Machine-learning estimates, not calculations

ML-HSE06 gives the F–S complex (Fᵢ–S_As) in cubic AsGa a pairing energy for Fermi energy at the conduction band edge (positive means attraction) of 0.54 eV. ML-HSE06 predicts that Te on O's site next to interstitial Li in beta-Ga2O3 (C2/m) (remark: shallow levels aren't counted) has a (5+/3+) level relative to the valence band maximum of 0.61 eV.